formula & space group & method & interband ε2 (1.25 eV) \\
\hline
TaNb$_{2}$W$_{2}$Mo$_{4}$ & C2/m, No. 12 & ML-r2SCAN meta-GGA & 34.2 \\
Y$_{4}$BaPt$_{2}$Zn & R$\bar{3}$m, No. 166 & ML-r2SCAN meta-GGA & 20.6 \\